According to ML-HSE06, MoNb4O13 (P1) has an electronic permittivity of 4.70.
At the ML-r2SCAN level, F6LiNaSi (P312) shows an electronic permittivity of 1.86.
According to ML-r2SCANh, Ca3Ge4HgO12 (P21/m) has an electronic permittivity of 3.36.
According to ML-r2SCAN, BHf4La3O18Si2 (P2/c) has an electronic permittivity of 3.92.
At the ML-r2SCAN level, AlGaS4Zn (I-4) shows an electronic permittivity by r2SCAN of 5.05.
At the ML-HSE06 level, AlCLi (P63mc) shows an electronic permittivity of 6.71.
According to ML-HSE06, FeO6Sr2Te (P-1) has an electronic permittivity of 3.82.
At the ML-HSE06 level, BaC4Mn3O12 (R32) shows an electronic permittivity of 2.87.
According to ML-r2SCAN, AgMg2InS4 (I-42m) has an electronic permittivity of 4.81.
According to ML-r2SCAN+U and HSE06, O6Pb2SrTe (Fm-3m) has an electronic permittivity of 4.69.
At the ML-HSE06 level, Tb2O3 (P-3m1) shows an electronic permittivity of 4.00.
At the ML-HSE06, on the structure from r2SCAN level, Ti2TeH10C11O10 (P3) shows an electronic permittivity in HSE06 of 3.13.